Values estimated by a neural network (not first-principles results).

ML-r²SCAN+rVV10 gives amorphous Zn36Se35Y23Si6 oxide (remark: a learned potential made the glass) a Young's modulus of 69 GPa.